H14Rh2Sn7 in #148 was studied in ML-HSE06, where its electronic part of the relative permittivity (εel) equals 8.0. Within ML-r2SCAN+rVV10, glassy 49.2Al2O3–46.2SiO2–4.6K2O (mol%) (remark: a learned potential made the glass) is found to have a material density of 2.74 g cm⁻³. Within ML-r2SCAN, the neutral Ni vacancy (V_Ni) in Ni2Te3 in #167 (Ni-rich conditions) is found to have an energy of formation of 0.69 eV. The (110) surface of AuScSnS3 in Pnma (from the bulk band edges) was studied in ML-r2SCAN, where its E_vac − E_VBM equals 5.12 eV.